Estimates, from a fitted model

Columns: ML-estimated band gap [eV]; ML-estimated formation enthalpy per atom [eV/atom]; ML-estimated atomic volume [Å³]; ML-estimated relative permittivity
Ge1.9Sn0.1SeS | 1.3 -0.31 22.2 22.4
Hg₀.₈Ag₀.₂F | 2.4 -1.27 17.59 14.0
Ag3P0.95As0.05S3 | 2.3 -0.22 20.7 14.9
EuCoAsHO₅ | 2.5 -2.01 11.62 11.1
K₂Ag₃Bi₃S₇ | 1.2 -0.50 24.9 35.0
CoP₂C₂S₂ | 1.7 0.10 18.00 9.5
La₀.₇₇Y₀.₂₃H₃ | 2.1 -0.61 10.97 23.4
CsBa₂Cl₅ | 7.6 -2.79 32.4 8.0